Approximate values from a learned model.

| formula | symmetry | theory | shear modulus [GPa] |
|---|---|---|---|
| Ti₃Ni₂Fe₂ | C2/m, no. 12 | ML-r²SCAN | 56 |
| HfTaMn₄ | R3m, no. 160 | ML-r²SCAN | 98 |
| MgZn6CoCuSe9 | P213 | ML-r2SCAN+rVV10 | 24.0 |
| La₂TiBiTeP₂O₁₀ | P-3c1, no. 165 | ML-r²SCAN | 37.7 |